Surrogate-model predictions

## Fm-3m Cs2TeCl6(110) on Pm-3m Na3OCl(110)
estimated r2SCAN+rVV10 results
ideal work of separation (W_sep): 0.23 J/m²

## tetragonal Sn(100) grown on tetragonal YPO4(110)
estimated r2SCAN+rVV10 results
remark: this method failed a lab check: work of separation
ideal work of separation (W_sep): 0.36 J/m²

## Pm-3m CoGa(110) on Pnma CuSbS2(001)
estimated r2SCAN+rVV10 results
remark: this method failed a lab check: work of separation
ideal work of separation (W_sep): 1.05 J/m²

## trigonal PtSe2(0001) grown on scheelite CaWO4(101)
estimated r2SCAN+rVV10 results
remark: this method failed a lab check: work of separation
ideal work of separation (W_sep): 0.35 J/m²

## P63/mmc AuSn(10-11) on C2/c Ta2O5(111)
estimated r2SCAN+rVV10 results
remark: this method failed a lab check: work of separation
ideal work of separation (W_sep): 0.72 J/m²

## P4/nmm CuMnAs(001) on Pm-3m TmIn3(100)
estimated r2SCAN+rVV10 results
ideal work of separation (W_sep): 2.54 J/m²

## orthorhombic NiGe(101) grown on 4H-CdBr2(0001)
estimated r2SCAN+rVV10 results
remark: this method failed a lab check: work of separation
ideal work of separation (W_sep): 0.26 J/m²

## hexagonal ZrNi3(10-10) grown on orthorhombic ScGe(111)
estimated r2SCAN+rVV10 results
ideal work of separation (W_sep): 3.27 J/m²

## cubic ScPt(110) grown on cubic FeRh(111)
estimated r2SCAN+rVV10 results
ideal work of separation (W_sep): 3.02 J/m²

## cubic FeRh(110) grown on tetragonal Ta5Si3(110)
estimated r2SCAN+rVV10 results
ideal work of separation (W_sep): 4.15 J/m²

## orthorhombic HfTe5(010) grown on AlB2-type YbSi2(11-20)
estimated r2SCAN+rVV10 results
ideal work of separation (W_sep): 0.55 J/m²

## cubic HfC(100) grown on orthorhombic Ca2Ge(001)
estimated r2SCAN+rVV10 results
remark: this method failed a lab check: work of separation
ideal work of separation (W_sep): 1.26 J/m²

## fcc Au(100) grown on monoclinic NdS2(010)
estimated r2SCAN+rVV10 results
remark: this method failed a lab check: work of separation
ideal work of separation (W_sep): 1.01 J/m²

## Cu(001) on Ti-ended CaTiO3(010) (orthorhombic perovskite structure)
estimated r2SCAN+rVV10 results
remark: this method failed a lab check: a work of adhesion's change between two substrates
separation work: 1.18 J/m²

## cubic MgAu(110) grown on cubic CdS(110)
estimated r2SCAN+rVV10 results
remark: this method failed a lab check: work of separation
ideal work of separation (W_sep): 0.99 J/m²

## Fm-3m YB12(111) on P-3m1 SrMg2N2(0001)
estimated r2SCAN+rVV10 results
remark: this method failed a lab check: work of separation
ideal work of separation (W_sep): 1.95 J/m²

## trigonal ZrTe2(0001) grown on α-Ti3SiC2(0001)
estimated r2SCAN+rVV10 results
ideal work of separation (W_sep): 2.15 J/m²

## rhombohedral Bi4Se3(0001) grown on tetragonal TaO2(100)
estimated r2SCAN+rVV10 results
ideal work of separation (W_sep): 0.35 J/m²

## fluorite-type NiSi2(110) grown on oP10-CrB4(100)
estimated r2SCAN+rVV10 results
ideal work of separation (W_sep): 3.66 J/m²

## hexagonal Al5C3N(0001) grown on rhombohedral ZnSnF6(01-12)
estimated r2SCAN+rVV10 results
ideal work of separation (W_sep): 0.66 J/m²

## monoclinic MoO2(100) grown on hexagonal NbSi2(0001)
estimated r2SCAN+rVV10 results
ideal work of separation (W_sep): 2.22 J/m²

## C40-type VSi2(0001)/Hf(0001) interface
estimated r2SCAN+rVV10 results
remark: this method has passed no lab check, and failed one on pairs that react
separation work: 4.41 J/m²

## orthorhombic IrGe(001) grown on orthorhombic Y3Ge5(001)
estimated r2SCAN+rVV10 results
ideal work of separation (W_sep): 2.43 J/m²

## γ-LiAlO2-type LiAlO2(100)/Mg(0001) interface
estimated r2SCAN+rVV10 results
remark: this method failed a lab check: a work of adhesion's change between two substrates
separation work: 0.31 J/m²

## cubic PbTe(111) grown on orthorhombic SnS(100)
estimated r2SCAN+rVV10 results
ideal work of separation (W_sep): 0.33 J/m²

## NaCl-type ThGe(100) grown on α-Pt2Si(100)
estimated r2SCAN+rVV10 results
ideal work of separation (W_sep): 2.59 J/m²

## P4/nmm AgLaOS(001) on F-43m ThNiSn(100)
estimated r2SCAN+rVV10 results
ideal work of separation (W_sep): 1.87 J/m²

## orthorhombic antiperovskite Ba3GeO(010) grown on rock-salt TbN(100)
estimated r2SCAN+rVV10 results
ideal work of separation (W_sep): 0.77 J/m²

## monoclinic Li3TaO4(001) grown on tetragonal GeO2(110)
estimated r2SCAN+rVV10 results
ideal work of separation (W_sep): 1.43 J/m²

## orthorhombic CaCl2(010) grown on SiO2(100) (P4_12_12)
estimated r2SCAN+rVV10 results
ideal work of separation (W_sep): 1.57 J/m²

## orthorhombic KAs(001) grown on tetragonal ZnF2(110)
estimated r2SCAN+rVV10 results
ideal work of separation (W_sep): 0.75 J/m²

## Imm2 Cu2SnTe3(010) on Fm-3m SnF3(110)
estimated r2SCAN+rVV10 results
remark: this method failed a lab check: work of separation
ideal work of separation (W_sep): 0.33 J/m²